According to ML-DFT-r2SCAN, Mn5Ga10Te8S12 in P-62m, hexagonal has an ε_s of 10.2.
At the ML-r²SCAN+U and HSE06 level, ZnMnSc2O6 in P21/c, monoclinic shows an ε_s of 22.9.